- RhAu5Al (Cmcm, orthorhombic): ML-r2SCAN plasma frequency 5.0 eV
- NiInGa2 (Cmcm): ML-r2SCAN plasma frequency 5.8 eV
- Ta5Cr3Re2Ge20 (P-62m, hexagonal): ML-r2SCAN plasma frequency 1.8 eV
- Ba3Cu (R32, rhombohedral): ML-r2SCAN plasma frequency 1.5 eV
- PdGe2 (Pnnm, orthorhombic): ML-r²SCAN+rVV10 plasma frequency 5.0 eV
- MgPt6Al2 (P42/mnm): ML-r2SCAN plasma frequency 4.2 eV
- CoTiZn3 (Cmcm, orthorhombic): ML-r2SCAN plasma frequency 2.8 eV
- TiCr2Sn3Bi3 (P2/m): ML-r2SCAN plasma frequency 3.1 eV